Cl2 Nb1 S2 in No. 12 (temp. 300 K) was studied in ML-r2SCAN+rVV10, where its isotopically pure lattice thermal conductivity equals 7.1 W/(m K).
Within ML-r2SCAN, Tutton's salt K2Zn(SO4)2·6H2O is found to have an estimated band gap of 5.61 eV.